Q: What does ML-r2SCAN give for amorphous SiO2/HfO2 with an oxide layer of 50% Dy and 50% Gd (remark: a learned potential made the glass; this method failed a lab check; the HfO2 is largely crystalline)?
A: The change in threshold voltage is -0.416 V.

Task: estimate the ML-r2SCAN result for Sr6(BV4O16)(VO4) (space group I-4c2) (at 300 K).
Answer: isotopically pure lattice thermal conductivity 1.04 W m-1 K-1

Task: estimate the ML-r2SCAN result for a neutral vacant vanadium site (Va<sub>V</sub>) in VSr<sub>3</sub>Sb<sub>3</sub> (space group C2/m) (vanadium chemical potential at its upper limit).
Answer: formation enthalpy 1.02 eV

Q: What does ML-r²SCAN+rVV10 give for cubic CsBr(110) deposited on tetragonal CuGaSe<sub>2</sub>(110) (remark: this method failed a lab check)?
A: The work of separation is 0.30 J/m2.